crystal  functional  remark  density [g/cm³]
amorphous Ag37In36Al27 oxide  ML-r2SCAN+rVV10  a learned potential made the glass  6.14